Ca2MgTaO5Br (#7) by ML-r2SCAN meta-GGA (remark: without LO-TO splitting) => highest zone-center phonon frequency 806 cm⁻¹
La6BiP2S18 (#2) by ML-r2SCAN meta-GGA => estimated band gap 1.22 eV
Pa2Ti2Sn4O13 (P21/c) by ML-HSE06 hybrid DFT => estimated band gap 2.56 eV
FeB3O6 (Ibam) by ML-r2SCAN meta-GGA => electronic permittivity by r2SCAN 3.50
Li2SiS3 (#36) by ML-r2SCAN meta-GGA => formation energy -1.21 eV per atom
Na2Sr6SnH4Au16 (#31) by ML-r2SCAN+rVV10 => formation energy -0.56 eV per atom
Mg7BaO8 (#123), O vacancy hopping, ion charge: -2, path: the easiest by ML-HSE06 on a learned potential's paths => migration barrier 1.07 eV
B7AsO12 (#198) by ML-r2SCAN meta-GGA => mean electron effective mass 7.7 electron masses
Cu2Nd2O5 (#127) by ML-r2SCAN and HSE06 => static dielectric constant 18.3
Cu5S3 (C2/m), neutral S vacancy, S-rich by ML-r2SCAN+rVV10 => formation energy 1.63 eV
Rb4UPaSnPoTe8 (#10) by ML-HSE06 hybrid DFT => estimated band gap 0.94 eV
amorphous (SnO2)0.837(Al2O3)0.087(Ga2O3)0.076 by ML-r2SCAN+rVV10 (remark: a learned potential made the glass) => density 6.10 g/cm³